The numbers that follow are not calculations or measurements: all are machine-learned estimates of what the specified method would give. Some random noise has been added.

Estimated segregation energy (best interface site versus semiconductor bulk, negative values favour pile-up) for the Pt interstitial at the interface of SiGe(110) with an overlayer of LaSi2 (remark: an idealized interface) (estimated r2SCAN): -2.95 eV.
For Au(111) in contact with B-ended aluminium diboride-type TiB2(0001) across an interface containing 14.4 O atoms per square nanometre (remark: this method has passed no lab check, and failed one on pairs that react), the relaxed interfacial work of separation expected from estimated r2SCAN+rVV10 is about 0.5 J/m2.
The estimated HSE06 result for the neutral binding energy (referenced to the two isolated neutral defects, positive if pairing is favoured) of a pair of adjacent defects in LaAlO3 (R-3c) comprising the N-on-O substitution and Zn on the Al sublattice is 0.5 eV.
The segregation energy (final minus initial energy as the dopant leaves the semiconductor interior for the best interface site) obtained with estimated r2SCAN for the Ru_i defect at the junction of Lu and SiGe(001) (remark: an idealized interface) is -2.05 eV.
This section concerns the N_i defect at the boundary between Si(001) and a film of ZrMo2 (remark: an idealized interface), whose energy of segregation (dopant at the optimal interface site minus dopant in the semiconductor) in estimated r2SCAN is -2.3 eV.
For HfZrO4 containing Cr at a site normally held by Zr and the Cd_Zr substitutional defect as nearest neighbours (remark: all defects neutral), the estimated HSE06 pair binding energy is 1.8 eV.
